Predictions of a model fitted to DFT for materials that may not exist (not simulated directly).

* BaBrSbF (P4/nmm): ML-r2SCAN elastic constant (C44) 18.4 GPa
* Sm2Te5 (Cmcm, no. 63): ML-r2SCAN+rVV10 elastic constant (C44) 18.8 GPa
* VCuB3 (Cmcm): ML-r2SCAN elastic constant (C44) 157.8 GPa
* FeCdS2 (I-42m, no. 121): ML-r2SCAN elastic constant (C44) 27.9 GPa
* VTi4N3 (P6_3/mmc, no. 194): ML-r2SCAN elastic constant (C44) 135.0 GPa
* Mg3In13 (P4/mmm): ML-r2SCAN elastic constant (C44) 5.9 GPa
* Ag2Bi3B3Te3Cl14 (I-4): ML-r2SCAN+rVV10 elastic constant (C44) 6.9 GPa
* Mg2VN3 (Cmc21): ML-r2SCAN elastic constant (C44) 67.3 GPa